{"formula": "amorphous Ge26Si10Te47Se17", "xc": "ML-r2SCAN+rVV10", "remark": "a learned potential made the glass", "per-atom formation energy [eV per atom]": -0.04}
{"formula": "junction between GaAs1−xSbx (x = 0.4375) and CdxMg1−xS (x = 0.125) on a (001) GaAs substrate", "xc": "ML-HSE06 with spin–orbit coupling", "remark": "this method failed a lab check", "CBM of Cd0.125Mg0.875S relative to GaAs0.5625Sb0.4375 [eV]": 0.22}